Output of a DFT surrogate for known or invented materials

[ML-r2SCAN] Cu with Ga in solid solution (650 K): ΔG_seg (bulk → GB) = -0.23 eV
[ML-r2SCAN] S solute in hcp Co at 900 K: ΔG_seg (bulk → GB) = -0.92 eV
[ML-r2SCAN] Ca solute in hcp Co at 700 K: ΔG_seg (bulk → GB) = -1.35 eV
[ML-r2SCAN] O in Al at 400 K: ΔG_seg (bulk → GB) = -0.37 eV
[ML-r2SCAN] Pd with Sb in solid solution (700 K): ΔG_seg (bulk → GB) = -0.35 eV
[ML-r2SCAN] Al with Zn in solid solution (650 K): ΔG_seg (bulk → GB) = -0.16 eV
[ML-r2SCAN] Ta with Bi in solid solution (600 K): ΔG_seg (bulk → GB) = -0.74 eV
[ML-r2SCAN] Tl in W at 800 K: ΔG_seg (bulk → GB) = -1.86 eV
[ML-r2SCAN] Ir with Br in solid solution (850 K): ΔG_seg (bulk → GB) = -1.73 eV
[ML-r2SCAN] Al with Tc in solid solution (550 K): ΔG_seg (bulk → GB) = -0.28 eV
[ML-r2SCAN] Ir with O in solid solution (850 K): ΔG_seg (bulk → GB) = -1.34 eV
[ML-r2SCAN] Cu with Mg in solid solution (850 K): ΔG_seg (bulk → GB) = -0.44 eV
[ML-r2SCAN] Ni with Sc in solid solution (800 K): ΔG_seg (bulk → GB) = -0.91 eV
[ML-r2SCAN] Cu with Au in solid solution (400 K): ΔG_seg (bulk → GB) = -0.34 eV
[ML-r2SCAN] Au in Al at 600 K: ΔG_seg (bulk → GB) = -0.44 eV
[ML-r2SCAN] Ru with O in solid solution (700 K): ΔG_seg (bulk → GB) = -1.44 eV
[ML-r2SCAN] Ag with K in solid solution (650 K): ΔG_seg (bulk → GB) = -0.81 eV
[ML-r2SCAN] Ru with Hg in solid solution (900 K): ΔG_seg (bulk → GB) = -0.87 eV
[ML-r2SCAN] C in Ir at 700 K: ΔG_seg (bulk → GB) = -1.19 eV
[ML-r2SCAN] Ni with Ir in solid solution (450 K): ΔG_seg (bulk → GB) = -0.22 eV
[ML-r2SCAN] Ba in Al at 500 K: ΔG_seg (bulk → GB) = -2.25 eV
[ML-r2SCAN] Pt with Zr in solid solution (500 K): ΔG_seg (bulk → GB) = -0.21 eV
[ML-r2SCAN] Ir with Te in solid solution (600 K): ΔG_seg (bulk → GB) = -1.33 eV
[ML-r2SCAN] Cl solute in hcp Co at 650 K: ΔG_seg (bulk → GB) = -1.11 eV
[ML-r2SCAN] Cu with O in solid solution (650 K): ΔG_seg (bulk → GB) = -0.83 eV
[ML-r2SCAN] Al with Pd in solid solution (450 K): ΔG_seg (bulk → GB) = -0.39 eV
[ML-r2SCAN] Ni with Mo in solid solution (750 K): ΔG_seg (bulk → GB) = -0.28 eV
[ML-r2SCAN] Pd with Ga in solid solution (800 K): ΔG_seg (bulk → GB) = -0.25 eV
[ML-r2SCAN] Rh with Sb in solid solution (500 K): ΔG_seg (bulk → GB) = -0.69 eV
[ML-r2SCAN] Pt with P in solid solution (450 K): ΔG_seg (bulk → GB) = -1.48 eV
[ML-r2SCAN] Ti with Br in solid solution (450 K): ΔG_seg (bulk → GB) = -0.56 eV
[ML-r2SCAN] Cu with H in solid solution (700 K): ΔG_seg (bulk → GB) = -0.20 eV